ML estimates for known or invented materials (not simulated directly):

BiIrS₂ (No. 156); ML-r2SCAN+rVV10; bulk modulus: 92 GPa
TcOs₃O₈ (No. 71); ML-DFT (r2SCAN); bulk modulus: 281 GPa
MnLaIr₄ (No. 1); ML-DFT (r2SCAN); bulk modulus: 202 GPa
LaMn₄O(BO₃)₃ (No. 8); ML-r2SCAN+U; bulk modulus: 119 GPa
Ag₂CoGeO₄ (No. 7); ML-DFT (r2SCAN); bulk modulus: 101 GPa
Hf₂Fe₂In (No. 65); ML-DFT (r2SCAN); bulk modulus: 114 GPa
Li₃Y₂ScTe₆ (No. 12); ML-r2SCAN+rVV10; bulk modulus: 37.0 GPa
RuP₃O₉ (No. 2); ML-DFT (r2SCAN); bulk modulus: 42.1 GPa
AgInP2Te6 (P-31c); ML-r2SCAN+rVV10; bulk modulus: 25.9 GPa
Ti₄C (No. 85); ML-DFT (r2SCAN); bulk modulus: 140 GPa
CdHg2As2SeS5 (P1); ML-DFT (r2SCAN); bulk modulus: 25.4 GPa
Zr₄RuIr (No. 183); ML-DFT (r2SCAN); bulk modulus: 139 GPa
Pb2ZrTcO6 (P21/c); ML-DFT (r2SCAN); bulk modulus: 161 GPa
SbGaO₄ (No. 21); ML-r2SCAN+rVV10; bulk modulus: 148 GPa
Sc₂ZnO₄ (No. 62); ML-DFT (r2SCAN); bulk modulus: 154 GPa
CaAgCoF6 (Pmmm); ML-r2SCAN+U; bulk modulus: 68 GPa
W2Ag3Zn4In (P-4m2); ML-DFT (r2SCAN); bulk modulus: 128 GPa
CeTlTe₂P₂S₉ (No. 202); ML-DFT (r2SCAN); bulk modulus: 23.4 GPa
Cs₃ZnBr₅ (No. 156); ML-DFT (r2SCAN); bulk modulus: 10.7 GPa
Ca₂NiThO₆ (No. 12); ML-DFT (r2SCAN); bulk modulus: 153 GPa
CuGaCrO₄ (No. 20); ML-r2SCAN+U; bulk modulus: 196 GPa
Y₃GaSe₂ (No. 12); ML-DFT (r2SCAN); bulk modulus: 68 GPa
Gd2ZnTiO6 (P21/c); ML-DFT (r2SCAN); bulk modulus: 180 GPa
Ba₂Ni₅Zn₁₂ (No. 166); ML-DFT (r2SCAN); bulk modulus: 81 GPa